Estimated by a model fitted to DFT

According to surrogate HSE06, a nearest-neighbor pair of Re on the Ga site and a Ba atom occupying an In site in crystalline InGaZnO4, with Ga and Zn ordered in rows has a binding energy for Ba_In(-1) + Re_Ga(+4) → Ba_In–Re_Ga(+3) of 1.1 eV.
According to surrogate HSE06, the Li interstitial paired with an extra N atom between lattice sites at nearest-neighbour distance in wurtzite AlN has a binding energy in the neutral charge state of 4.25 eV.